Estimates, from a fitted model

For each compound: ML-estimated energy of formation [eV/at.]; ML-estimated highest phonon frequency [THz]; ML-estimated room-temperature thermal conductivity [W/(m K)]; ML-estimated Debye temperature θ_D [K]
Hg3Al2 = -0.04, 6.55, 33.8, 136
NbB1.82Ni0.18 = -0.76, 24.3, 42.8, 781
Cr2BaTe4 = -0.8, 6.79, 1.13, 187
PdSi2 = -0.33, 10.8, 29.5, 353
ZrAg2S3 = -0.9, 10.4, 0.500, 199
Er3Si2H3O7 = -2.8, 59.1, 2.32, 409
Nd0.48Pr0.52CoO2.985 (Pnma) = -2.6, 20.2, 3.38, 468
TcCl7C = -0.61, 33.1, 1.34, 151
Hf2Nb = -0.07, 5.83, 15.3, 155
Mn0.5Zn1.5O2 = -1.9, 16.9, 10.8, 394
NaSrS = -1.5, 7.01, 13.7, 252
Pd2Pb = -0.32, 5.44, 20.2, 179
In4Sn4SiO16 = -2.0, 26.4, 3.63, 466
LiHCl2 (R-3m, #166) = -1.4, 45.0, 1.79, 282
YRhO3 (Pnma, #62) = -2.5, 19.3, 5.1, 473
Cs2Mg2In2WSe9 = -1.0, 10.2, 0.72, 153
HoP3O9 (Cc, #9) = -2.9, 38.7, 2.61, 424
B10Rb = -0.10, 35.6, 40.2, 928
Mn4As (Pm-3m, #221) = -0.17, 9.64, 7.5, 348
BaHfHgO4 = -2.7, 21.1, 1.81, 281
Ca2WO5 = -2.9, 26.6, 2.52, 435
La2Nb2NiAs2O14 = -2.6, 27.9, 1.98, 402
NiH8SO8 = -1.2, 106, 2.02, 448
Lu4B = -0.26, 11.8, 10.0, 202
NbI3 = -0.63, 7.53, 1.17, 135
KCo13 = 0.04, 9.55, 35.5, 395
FeHfSc2 (Fm-3m, #225) = -0.17, 6.98, 13.2, 279
Ta0.1CuP0.9H4O5.5 (P-1, #2) = -1.5, 99.1, 2.47, 415
SbIO = -0.9, 15.6, 1.51, 157
LiPd2 = -0.28, 9.54, 71, 290
ClNd3O4 (Cmcm, #63) = -3.6, 16.0, 2.92, 330
Nb4O7 = -2.7, 22.6, 3.05, 579